Surrogate-model predictions

Within ML-estimated HSE06, a single Be interstitial adjacent to a single Ga vacancy in hexagonal GaN (remark: shallow levels aren't counted) is found to have a ε(+1/0) − E_V of 0.61 eV. Within surrogate HSE06, the Fe_i-Si_i pair in diamond cubic Si is found to have a neutral binding energy of 1.55 eV. Within estimated r2SCAN, the +2 state of Co atom at an interstitial site in SiC (space group P63mc) (4H) is found to have a rate-limiting migration barrier of 2.46 eV. Within surrogate HSE06, the Ba_Zr-Sc_Zr complex in monoclinic ZrO2 is found to have a pair binding energy at total charge -1 of 0.71 eV.